About these data: all values are estimated by a machine-learned model of the named method and are neither calculated nor measured. Some random noise has been added.

Modelling a defect pair in monolayer WSe2 with one As atom in place of a host Se atom next to a single O adatom with ML-predicted HSE06, one finds that the binding energy (cost of moving the two defects far apart, all species neutral) is 1.0 eV.
We report the ML-predicted HSE06 defect-pair binding energy (all species neutral, positive for attraction) for Y2O3 with the As_O substitutional defect sitting right next to the V_Y defect as 5.04 eV.
The ML-predicted HSE06 data give the pair binding energy for a defect pair in Si3N4 (P63/m) with the C_Si substitutional defect next to interstitial Zn (remark: all defects neutral) as 1.96 eV.
For the nearest-neighbour pair of a vacant Se site and the S_Se substitutional defect in monolayer MoSe2 (remark: all defects neutral), the pairwise binding energy at the ML-predicted HSE06 level of theory is 1.1 eV.
